Predictions of a model fitted to DFT.

ML-r2SCAN+rVV10 run on bilayer Sb2Se2S (remark: this method failed a lab check) finished: separation energy per unit area = 0.297 J m-2